Surrogate-model predictions

crystal; space group; case; functional; remark; result
cubic aluminum arsenide; F-43m; La_i migration, zinc-blende, charge state +3; ML-estimated DFT-HSE06; -; migration barrier 1.58 eV
monoclinic hafnium oxide; -; Ba replacing Hf adjacent to Si replacing O; estimated DFT-HSE06; -; binding energy (positive if they attract) (Ba_Hf(-2) + Si_O(0) → Ba_Hf–Si_O(-2)) 1.28 eV
w-aluminum nitride; -; Nb replacing Al adjacent to interstitial H; ML-predicted DFT-HSE06; -; binding energy (positive if they attract) (between neutral defects) 3.01 eV
cubic Y2O3; Ia-3; La on Y's site next to W on Y's site; ML-estimated DFT-HSE06; shallow levels aren't counted; transition level above valence band (+1/0) 4.42 eV
α-alumina; -; Ag replacing Al adjacent to Mg replacing Al; surrogate DFT-HSE06; -; binding energy (positive if they attract) (Ag_Al(+1) + Mg_Al(+1) → Ag_Al–Mg_Al(+2)) 0.32 eV
alpha-quartz silica; P3_221; F replacing O adjacent to interstitial Li; ML-DFT-HSE06; -; binding energy (positive if they attract) (F_O(-1) + Li_i(+1) → F_O–Li_i(0)) 1.76 eV
cubic silicon; Fd-3m; Cu_i migration, diamond-cubic, charge state -1; ML-estimated DFT-r2SCAN; -; migration barrier 0.36 eV
bixbyite In2O3; Ia-3; interstitial F next to interstitial Li; ML-estimated DFT-HSE06; shallow levels aren't counted; transition level above valence band (+1/0) 0.55 eV